| crystal | symmetry | system | method | remark | result |
|---|---|---|---|---|---|
| amorphous Nb<sub>0.51</sub>Pb<sub>0.4</sub>Ca<sub>0.09</sub>O<sub>x</sub> | - | - | ML-r²SCAN | a learned potential made the glass | static relative permittivity 23.1 |
| SnCu<sub>4</sub>Y<sub>2</sub>CaGeTe<sub>8</sub> | P-1, triclinic | - | ML-r2SCAN+rVV10 | - | estimated bandgap energy 0.69 eV |
| TmMo2SbO9 | Ama2 | - | ML-r²SCAN | - | electron band mass 2.49 m₀ |
| CdMg<sub>3</sub>SeS<sub>3</sub> | R3m, rhombohedral | vacant Se site (VSe), in the growth limit that most favours this defect | ML-r2SCAN+rVV10 with HSE06 band edges | further charges may be stable | ΔH<sub>f</sub> (E<sub>F</sub> = E<sub>VBM</sub> + E<sub>g</sub>/2) 1.72 eV |
| Fe<sub>3</sub>Al<sub>3</sub>Mn<sub>7</sub>B<sub>6</sub> | R3m, rhombohedral | - | ML-r²SCAN | - | estimated bandgap energy 0.00 eV |
| La<sub>5</sub>As<sub>2</sub>O<sub>10</sub>Cl | P2<sub>1</sub>, monoclinic | neutral vacant O site (VO), O-rich | ML-r²SCAN | - | E<sub>f</sub> 3.95 eV |
| amorphous La<sub>0.42</sub>Si<sub>0.39</sub>Mg<sub>0.19</sub>O<sub>x</sub> | - | - | ML-HSE | a learned potential made the glass | estimated band gap E<sub>g</sub> including band-tail states 5.57 eV |
| PtCuCo<sub>3</sub>Ce<sub>3</sub>Sr<sub>5</sub> | Pm, monoclinic | - | ML-r²SCAN | - | estimated bandgap energy 0.00 eV |
| aluminum chloride | R-3c | (0001) surface, from the bulk band edges | ML-r²SCAN | - | ionization energy 8.84 eV |
| Ru<sub>3</sub>NiMg<sub>28</sub>Ca<sub>12</sub> | P6<sub>3</sub>/mmc, hexagonal | neutral vacant Mg site (VMg), Mg-rich | ML-r²SCAN | - | E<sub>f</sub> 0.65 eV |
| SnTi<sub>2</sub>GeF<sub>12</sub> | P2<sub>1</sub>, monoclinic | - | ML-r²SCAN | - | m<sub>h</sub> 5.0 m₀ |
| 1L WS<sub>2</sub> contacted by NiSi<sub>2</sub>(111) | - | - | ML-r2SCAN+rVV10 with HSE06 band edges | this method failed a lab check | Schottky barrier height for electrons 0.75 eV |
| amorphous W<sub>0.38</sub>In<sub>0.37</sub>Mg<sub>0.25</sub>O<sub>x</sub> | - | - | ML-r²SCAN | a learned potential made the glass | static relative permittivity 13.2 |
| K3CaSc10Se18 | P212121 | - | ML-r2SCAN+rVV10 | - | estimated bandgap energy 0.00 eV |
| silver(III) oxide (Ag<sub>2</sub>O<sub>3</sub>) | Fdd2, orthorhombic | Ba on the Ag site (BaAg) | ML-r2SCAN with HSE06 band edges | further charges may be stable | E(+/0) - E<sub>VBM</sub> 1.10 eV |
| CoFe<sub>4</sub>Zn<sub>3</sub>F<sub>21</sub> | C2/m, monoclinic | - | ML-r2SCAN+U | - | estimated bandgap energy 2.30 eV |